Calculated results with some random noise added

At the approximate HSE06 level, a Ca–Nb defect pair (Ca_{Hf}–Nb_{Hf}) in baddeleyite-type hafnium oxide shows a pairing energy for (Ca_{Hf}-Nb_{Hf}) (q = -3) formed from Ca_{Hf} (q = -2) + Nb_{Hf} (q = -1) (positive = bound) of -0.37 eV.
At the approximate HSE06 level, a Cl–Nb defect pair (Cl_{S}–Nb_{Mo}) in 2H-molybdenum disulfide (P6_3/mmc, hexagonal) shows a pairing energy for neutral pair from neutral constituents (positive = bound) of 1.35 eV.
According to approximate HSE06, a H–N defect pair (H_{i}–N_{i}) in 4H-silicon carbide has a donor level (+/0) above Ev of 0.96 eV.
According to approximate HSE06, a vacancy–H defect pair (Va_{Si}–H_{i}) in alpha-quartz silica (remark: v_Si–H_i(-1) may not be converged; the host may rearrange around v_Si(-2)) has a pairing energy for (Va_{Si}-H_{i}) (q = -1) formed from Va_{Si} (q = -2) + H_{i} (q = +1) (positive = bound) of 4.73 eV.
According to approximate HSE06, a C–La defect pair (C_{O}–La_{Al}) in corundum (alumina) has a pairing energy for (C_{O}-La_{Al}) (q = -1) formed from C_{O} (q = -1) + La_{Al} (q = 0) (positive = bound) of -0.16 eV.
According to approximate HSE06, Al on B's site next to C on B's site in h-BN (P63/mmc) has a pairing energy for (Al_{B}-C_{B}) (q = 0) formed from Al_{B} (q = 0) + C_{B} (q = 0) (positive = bound) of 0.6 eV.
According to approximate HSE06, an Al–vacancy defect pair (Al_{Si}–Va_{O}) in zircon-type hafnium silicate has a pairing energy for (Al_{Si}-Va_{O}) (q = +2) formed from Al_{Si} (q = 0) + Va_{O} (q = +2) (positive = bound) of 1.21 eV.
According to approximate HSE06, a Ge–Zn defect pair (Ge_{Ga}–Zn_{Ga}) in β-gallium oxide has a pairing energy for neutral pair from neutral constituents (positive = bound) of 3.74 eV.